{"compound": "YCuTeS", "space_group": "P21/c", "system": "Te vacancy", "method": "ML-r2SCAN with HSE06 band edges", "remark": "further charges may be stable", "(0/1-) defect level above the top of the valence band [eV]": 0.99}
{"compound": "BiTa3Ba2O9", "space_group": "P3m1", "method": "ML-DFT (r2SCAN)", "formation energy from the elements [eV/atom]": -2.91}
{"compound": "Cd(0001)/MoB2(01−12)", "method": "ML-r2SCAN+rVV10", "remark": "this method failed a lab check", "work of separation [J/m2]": 2.10}
{"compound": "2L-PdAsS", "method": "ML-r2SCAN+rVV10", "remark": "this method failed a lab check", "work of separation [J/m2]": 0.458}